Compound & Method & Remark & Valence-band offset (Al0.25Ga0.75N minus Mg0.0625Zn0.9375O) [eV] \\
\hline
Ga0.75Al0.25N/Zn0.9375Mg0.0625O interface, pseudomorphic on ZnO(0001) & ML-HSE06 with spin–orbit coupling & this method failed a lab check & -0.11 \\